AlCuIr$_5$ (space group P4/mmm) by ML-r2SCAN → ρλ along the worst axis 9 ×10⁻¹⁶ Ω m²
LaCa2MgNi (space group P4/mmm) by ML-r2SCAN → net magnetic moment μ 0.01 μB/atom